Rough figures, taken from calculations and perturbed at random

{"formula": "monoclinic HfO2", "sg": "P21/c, no. 14", "case": "tungsten on the hafnium site next to sulfur on the oxygen site", "xc": "approximate HSE", "remark": "a level of S_O–W_Hf may be missing", "binding energy (positive if they attract) (between neutral defects) [eV]": 0.7}